Learned estimates of DFT results

At the ML-r²SCAN level, the (011) surface of MgPdCd [No. 74] shows a surface energy of 1.03 J/m².
At the ML-r²SCAN level, the (101) surface of Ti5Cr3In2S20 [No. 12] shows a surface energy of 0.28 J/m².
At the ML-r2SCAN+rVV10 level, the (30-32) surface of AlIn2Fe12AsP2 [No. 189] shows a surface energy of 1.66 J/m².
At the ML-r2SCAN+rVV10 level, the (101) surface of BaIn2ZnS5 [I4/mcm] shows a surface energy of 0.63 J/m².